Learned estimates of DFT results for known or invented materials (not first-principles results):

crystal	symmetry	system	method	remark	result
Ga7 O12 Si1	P-1	(110) face	ML-r²SCAN	-	surface energy 0.57 J/m²
Nb2CS2/WS2 monolayer	-	-	ML-r²SCAN+rVV10 with HSE06 band edges	this method failed a lab check	electron barrier 1.76 eV
TiAlN2(110) (P4/mmm) [rock salt (100)] deposited on In6WO12(0001) (R-3)	-	-	ML-r²SCAN+rVV10 with HSE06 band edges	this method failed a lab check	electron barrier -0.14 eV
Ca8 Rh1 Sn2	C2/m	-	ML-r²SCAN	-	shear modulus 18.1 GPa
Ge3 In5	P2_1/c	(11-3) face	ML-RPBE	-	adsorption energy of H by RPBE 0.24 eV
N3 Sr2 Zr1	P-3m1	-	ML-r²SCAN, quasi-harmonic to first order	-	mean linear thermal expansion at 300 K by r2SCAN 12.6 10⁻⁶/K
Ta3N5(023) (Cmcm) with an YGe3(001) (Cmcm) overlayer	-	-	ML-r²SCAN+rVV10	this method failed a lab check	work of separation 1.45 J/m²
Bi2 O7 Si2	C2/m	-	ML-r²SCAN	-	static dielectric constant 19.1
N3 Sc1 Ti2	Immm	(010) face	ML-r²SCAN	-	work function 2.43 eV
β-Al1.5In0.25Ga0.25O3/β-AlInxGa1−xO3 (x = 0.25) heterojunction, coherently strained to (001)-oriented β-Al0.5Ga1.5O3	-	-	an ML model of a dielectric-dependent hybrid + spin-orbit coupling	this method failed a lab check	electron barrier from the first layer into the second -0.35 eV
amorphous Si61Y20Al19 oxide	-	-	ML-r²SCAN with HSE06's shift	a learned potential made the glass; this method failed a lab check	predicted Tauc gap 6.58 eV
β-AlxIn1−xGaO3 (x = 0.75)/β-(AlxGa1−x)2O3 (x = 0.375) heterojunction, coherently strained to (−201)-oriented β-Al1.25Ga0.75O3	-	-	an ML model of a dielectric-dependent hybrid + spin-orbit coupling	this method failed a lab check	electron barrier from the first layer into the second 0.16 eV